Compound	Space group	Functional	Electron effective mass [m₀]
orthorhombic CoNbS$_{7}$Sr$_{3}$	Aea2	ML-r²SCAN+U	2.69
orthorhombic GeO$_{6}$TiZn$_{2}$	Pmm2	ML-r²SCAN+U	0.83
Na2Rh2PaS6	No. 12	ML-r²SCAN+rVV10	1.24
monoclinic F$_{6}$FeLiPb	P2$_{1}$/c	ML-r²SCAN+U	42
triclinic C$_{4}$H$_{6}$AgF$_{6}$N$_{2}$Sb	P$\bar{1}$	ML-r²SCAN+rVV10	2.8
monoclinic Ag$_{6}$AlCr$_{2}$Ga$_{3}$O$_{12}$	P2/m	ML-r²SCAN+U	0.54
orthorhombic AgKSe$_{3}$Th	Cmcm	ML-r²SCAN+rVV10	1.19
triclinic copper(II) orthovanadate (Cu$_{3}$V$_{2}$O$_{8}$)	P$\bar{1}$	ML-DFT-r2SCAN	9.1
monoclinic Br$_{3}$Cl$_{4}$Cs$_{8}$F	C2/m	ML-r²SCAN+rVV10	0.43
Cs2NaScF6	Fm-3m	ML-r²SCAN+rVV10	16.6
rhombohedral CuGeMn$_{3}$O$_{12}$Sn$_{3}$	R3c	ML-r²SCAN+U	0.88
monoclinic H$_{5}$N$_{5}$O$_{3}$Tc$_{2}$	P2$_{1}$/c	ML-r²SCAN+rVV10	6.0
rhombohedral BaCaGa$_{4}$S$_{8}$	R3m	ML-r²SCAN+rVV10	0.28
triclinic Cu$_{6}$O$_{22}$Ta$_{6}$TiZr	P$\bar{1}$	ML-r²SCAN+U	2.19
orthorhombic BSc$_{3}$Se$_{6}$	Pnma	ML-r²SCAN+rVV10	1.19
rhombohedral BaNa$_{4}$Sb$_{2}$	R$\bar{3}$m	ML-r²SCAN+rVV10	0.32